All values below are estimates from a machine-learned model of what the named method would give, not calculations or measurements. Some random noise has been added.

The neutral-interstitial binding energy for the Nb_i defect held at the dopant-decorated vacancy Ga3V in germanium, according to ML-HSE06, is about 2.7 eV.
ML-HSE06 | substitutional Ru as a nearest neighbour of the B-on-Si substitution in Si (remark: all defects neutral) | pair binding energy | about 0.2 eV
Using ML-r2SCAN, we find that the energy of segregation (dopant at the optimal interface site minus dopant in the semiconductor) for a single Au interstitial where amorphous Al0.6Hf0.4O1.7 meets SiGe(001) (remark: an idealized interface; a learned potential made the glass) is -1.7 eV.
With exchange and correlation described by ML-r2SCAN, the film-substrate work of separation (including relaxation, with the impurity remaining on the surface where it is more stable) for Al-ended Ta2AlC(0001) (211 MAX structure) covered first with Cl at a dose of 1.4e15 cm^-2 and then with In(101) (remark: not checked against measurements) is 0.7 J/m².
Based on ML-HSE06, the neutral binding energy (referenced to the two isolated neutral defects, positive if pairing is favoured) for one Re atom in place of a host Si atom next to one Ti atom in an interstitial position in Si is estimated at about 1.8 eV.
Turning to a vacancy whose nearest neighbours include three Be and one N in Si (Fd-3m), the ML-HSE06 total complex binding energy (summed formation energies of the neutral constituents minus that of the neutral cluster) amounts to 6.9 eV.
For the Au(111)/ζ-Fe2N-type W2C(111) interface with Zr impurities at 8.2e14 cm⁻² (remark: not checked against measurements), ML-r2SCAN gives the work of separation (relaxed, with the impurity staying on whichever surface gives the lower energy) as 3.4 J/m2.
Question: For the amorphous Y0.8Al0.2O1.5/Si(001) heterointerface hosting an extra Au atom between lattice sites (remark: an idealized interface; a learned potential made the glass), what is the interfacial dopant segregation energy in ML-r2SCAN? Answer: -2.6 eV.
The table lists the ML-r2SCAN dopant segregation energy (best interface site relative to the semiconductor interior, negative if the interface is preferred) for an interface between Hf3Si2 (U3Si2 type) and Si(111) containing substitutional Sn on the Si site (remark: an idealized interface) as -0.7 eV.
Our ML-r2SCAN estimate of the interfacial segregation energy for V3Ge on SiGe(001) with a substitutional Be atom at the interface (remark: an idealized interface) is about -1.0 eV.
This section concerns the first-neighbour pair formed by the In-on-Si substitution and the Hf vacancy in hafnon, HfSiO4, whose binding energy (separated minus paired, all defects neutral) in ML-HSE06 is about 2.2 eV.
The ML-r2SCAN result for the interfacial work of separation of Ag(111) bonded to Ca-ended orthorhombic perovskite-type CaTiO3(010) with 12.0 atoms/nm² of Cl in between (remark: not checked against measurements) is 0.77 J/m².
In ML-HSE06, the binding energy associated with a complex of the C_Ge substitutional defect and W substituting for Ge at nearest-neighbour separation in SiGe, ordered as zinc blende (the real alloy is random) (remark: all defects neutral) is 0.17 eV.
For the 1NN complex of B on a host lattice site with the Cu-on-Ge substitution in germanium, the ML-HSE06 neutral-pair binding energy is 0.41 eV.
We consider Al(111) deposited over an amount of N equivalent to 0.42 ML on CrB-type TaB(111) (remark: this method has passed no lab check, and failed one on pairs that react), for which the ML-r2SCAN+rVV10 relaxed work of separation (cost per unit area of detaching the film, with the impurity on the more favourable face) is about 2.35 J/m2.
If ML-r2SCAN+rVV10 is used for Ag(111) bonded to Ca-ended CaSnO3(010) (orthorhombic perovskite structure) with an amount of Si equivalent to 1/4 ML in between (remark: this method failed a lab check: a work of adhesion's change between two substrates), the resulting relaxed separation energy per unit area is 1.6 J/m2.
Going by ML-HSE06, the pairing energy (isolated neutral defects minus neutral pair, positive if bound) for the Si-on-S substitution immediately neighbouring Bi on the W sublattice in bulk 2H-WS2 should be 0.7 eV.
